Rough figures, taken from calculations and perturbed at random.

When Ga substituting for In complexed with Si substituting for In (GaIn–SiIn) in c-indium(III) oxide is treated with approximate HSE06, the binding energy (positive if they attract) (between neutral defects) is about -0.22 eV.
With the approximate r²SCAN functional, the segregation energy (from the interior of Si) for S in place of Ge or Si at the interface of Si0.75Ge0.25 on Si(110) (0.6×10¹⁴ per cm²) (remark: the alloy is an ordered stand-in) works out to about -0.1 eV.
System: Sn incorporated on Ga or In sites at the In0.25Ga0.75As/GaAs(001) heterojunction interface (at a coverage of 1.56 × 10¹⁴ atoms cm⁻²); functional: approximate HSE06; segregation energy (from the interior of GaAs): -0.1 eV.
If you need the hole barrier from the lower sheet into the upper for YOBr on MoSi2N4 (remark: this method failed a lab check: barrier for holes), approximate r²SCAN+rVV10 with HSE06 band edges gives about 1.51 eV.
In the approximate HSE06 description of N substituting for O complexed with Ta substituting for Hf (NO–TaHf) in monoclinic ordered Hf0.5Zr0.5O2 (Pc, no. 7, alloy with ordered site occupancy), the binding energy (positive if they attract) (between neutral defects) is about 3.19 eV.
What does approximate r²SCAN (VASP, unrelaxed) give for the segregation energy from the bulk of wide sample 3 of an amorphous Ti0.50(Si,Ge)0.50 contact to Si0.5Ge0.5 with P inserted in a void within the film (site 1, next to 1 Ti, 3 Ge and 3 Si)? about 1.68 eV.
Evaluating the metastable transition level above valence band (0/-1) for F substituting for O (FO) in ferroelectric orthorhombic hafnia with approximate r²SCAN gives about 4.5 eV.
The entry for the Al0.25Ga0.75As/GaAs(001) heterojunction with an interfacial S_As defect (at a coverage of 1.56 × 10¹⁴ atoms cm⁻²) records the approximate r²SCAN segregation energy (from the interior of Al0.25Ga0.75As) as -0.1 eV.
Next is Mg on Si's site next to Si on N's site in beta-Si3N4 (P63/m), where approximate HSE06 puts the binding energy (positive if they attract) (Fermi level at the conduction band's bottom) at -1.40 eV.
We consider interstitial H at the Si/Si0.75Ge0.25(001) interface (at a coverage of 0.83 × 10¹⁴ atoms cm⁻²) (remark: the alloy is an ordered stand-in), for which the approximate r²SCAN segregation energy (from the interior of Si0.75Ge0.25) is -0.08 eV.
The binding energy (positive if they attract) (C_O(+2) + F_i(+1) → C_O–F_i(+3)) that approximate PBE0 assigns to C substituting for O complexed with F in an interstitial position (C_O–F_i) in alpha-quartz silica (remark: C_O–F_i(+3) can rearrange into a lower defect; C_O–F_i(+3) may not be converged; C_O–F_i can rearrange into a lower defect; the host may rearrange around C_O–F_i(+3); F_i(+1) can rearrange into a lower defect; F_i can rearrange into a lower defect) is 4.3 eV.
The approximate HSE06 functional places the transition level below conduction band (+1/0) for Sn substituting for Ga complexed with a N interstitial (Sn_Ga–N_i) in wurtzite gallium nitride (P6_3mc, no. 186) at 1.72 eV.
With the approximate HSE06 functional, the transition level below conduction band (-1/-2) for B on Si's site next to Si on Hf's site in HfSiO4 (I41/amd) works out to about 0.78 eV.
The segregation energy (from the interior of GaAs) for the AlAs/GaAs(001) heterojunction with an interfacial C_As defect (at a coverage of 0.78 × 10¹⁴ atoms cm⁻²), according to approximate r²SCAN, is -0.51 eV.
The table lists the approximate HSE06 shift of the band offsets (Al0.25Ga0.75N less GaN) for the chlorine interstitial at the interface between Al0.25Ga0.75N and the GaN(0001) substrate (at a coverage of 2.85 × 10¹⁴ atoms cm⁻²) (remark: a nearly equal site gives another shift) as about 1.16 eV.
Note that the approximate r²SCAN migration barrier (in all three dimensions) for interstitial B diffusion in fcc iridium (Fm-3m, no. 225) is about 2.40 eV.
